Estimates for ideal, clean interfaces

surrogate r2SCAN+rVV10 gives F-43m ZnS(110) on Pm-3m CsPbCl3(110) an interface separation energy of 0.43 J/m2.
surrogate r2SCAN+rVV10 predicts that cubic YbIn(110) on a tetragonal iron platinum (100) substrate has an interface separation energy of 3.26 J/m2.
surrogate r2SCAN+rVV10 gives P63/mmc Al5C3N(0001) on P4/nmm NdOCl(001) an interface separation energy of 0.29 J/m2.
surrogate r2SCAN+rVV10 predicts that cubic iron(II,III) oxide (110) on an orthorhombic magnesium heptaboride (010) substrate (remark: this method failed a lab check: work of separation) has an interface separation energy of 2.45 J/m2.
surrogate r2SCAN+rVV10 gives Amm2 BaTiO3(010) on P2/c GdTaO4(001) an interface separation energy of 1.62 J/m2.
surrogate r2SCAN+rVV10 gives monoclinic HZO(001) [ferroelectric hafnia (100)] on a rhombohedral MgPdF6(01-12) substrate an interface separation energy of 1.47 J/m2.
surrogate r2SCAN+rVV10 predicts that Fm-3m Ag(110) on P4/nmm PbClF(001) (remark: this method failed a lab check: work of separation) has an interface separation energy of 0.45 J/m2.
surrogate r2SCAN+rVV10 gives orthorhombic LaAsTe(001) on a tetragonal CZTSe(100) substrate an interface separation energy of 1.04 J/m2.
surrogate r2SCAN+rVV10 gives orthorhombic nickel monoboride (110) on a tetragonal calcium molybdate (101) substrate (remark: this method failed a lab check: work of separation) an interface separation energy of 0.88 J/m2.
surrogate r2SCAN+rVV10 predicts that cubic iron(110) on an orthorhombic BaCu4S3(021) substrate (remark: this method failed a lab check: work of separation) has an interface separation energy of 2.24 J/m2.
surrogate r2SCAN+rVV10 predicts that hexagonal molybdenum phosphide (10-10) on a cubic boron arsenide (100) substrate (remark: this method failed a lab check: work of separation) has an interface separation energy of 2.05 J/m2.
surrogate r2SCAN+rVV10 gives hexagonal Pt2Ge(10-10) on a tetragonal RuIn3(001) substrate (remark: this method failed a lab check: work of separation) an interface separation energy of 2.81 J/m2.
surrogate r2SCAN+rVV10 predicts that Ba(110) on Ta3N5(110) (pseudobrookite structure) (remark: this method failed its lab check) has a work of interfacial separation per unit area of 1.45 J/m2.
surrogate r2SCAN+rVV10 predicts that hexagonal AuSn(0001) on an orthorhombic CaAg(001) substrate has an interface separation energy of 2.34 J/m2.
surrogate r2SCAN+rVV10 predicts that Ag(111) on CoSi2(110) (fluorite structure) (remark: this method has passed no lab check, and failed one on pairs that react) has a work of interfacial separation per unit area of 2.3 J/m2.
surrogate r2SCAN+rVV10 gives baddeleyite-structured hafnium oxide (−111) with a beryllium(0001) overlayer (remark: this method failed a lab check: a work of adhesion's change between two substrates) a work of interfacial separation per unit area of 1.18 J/m2.
surrogate r2SCAN+rVV10 predicts that strontium molybdate (112) with a magnesium(0001) overlayer (remark: this method failed a lab check: a work of adhesion's change between two substrates) has a work of interfacial separation per unit area of 0.71 J/m2.
surrogate r2SCAN+rVV10 gives hexagonal gadolinium indate (10-10) on an orthorhombic zinc chloride (010) substrate an interface separation energy of 1.29 J/m2.
surrogate r2SCAN+rVV10 predicts that P63/mmc Hf(0001) on Fm-3m LaBi(100) has an interface separation energy of 1.97 J/m2.
surrogate r2SCAN+rVV10 gives orthorhombic niobium monoboride (010) on a tetragonal Mo3B2(110) substrate an interface separation energy of 5.57 J/m2.
surrogate r2SCAN+rVV10 predicts that cubic lead(111) on a cubic rubidium hexachloroplatinate (111) substrate (remark: this method failed a lab check: work of separation) has an interface separation energy of 0.43 J/m2.
surrogate r2SCAN+rVV10 predicts that trigonal calcium iodide (0001) on a cubic rubidium hexachloroplatinate (111) substrate has an interface separation energy of 0.16 J/m2.
surrogate r2SCAN+rVV10 gives P4/mbm YB4(100) on P-3m1 ZrTe2(0001) an interface separation energy of 1.19 J/m2.
surrogate r2SCAN+rVV10 predicts that P63/mmc La(0001) on P42/nmc Nb4O5(201) has an interface separation energy of 2.02 J/m2.
surrogate r2SCAN+rVV10 gives cubic zirconium nitride (100) on a cubic yttrium platinum antimonide (110) substrate (remark: this method failed a lab check: work of separation) an interface separation energy of 1.77 J/m2.
surrogate r2SCAN+rVV10 gives tetragonal CuMnAs(100) on a cubic platinum(100) substrate an interface separation energy of 4 J/m2.
surrogate r2SCAN+rVV10 predicts that tetragonal zinc gallium telluride (100) on a tetragonal zinc tin arsenide (100) substrate has an interface separation energy of 0.78 J/m2.
surrogate r2SCAN+rVV10 gives trigonal barium magnesium niobate (0001) on a tetragonal yttrium phosphate (110) substrate an interface separation energy of 1.24 J/m2.
surrogate r2SCAN+rVV10 predicts that cubic nickel(111) on a hexagonal carbon(0001) substrate has an interface separation energy of 0.63 J/m2.
surrogate r2SCAN+rVV10 gives orthorhombic niobium monoboride (001) on an orthorhombic dimolybdenum carbide (101) substrate an interface separation energy of 4.86 J/m2.
surrogate r2SCAN+rVV10 gives hexagonal lutetium(0001) on a tetragonal indium(101) substrate an interface separation energy of 2.42 J/m2.
surrogate r2SCAN+rVV10 gives Fd-3m YNi2(100) on I4/mmm HfH2(101) an interface separation energy of 2.63 J/m2.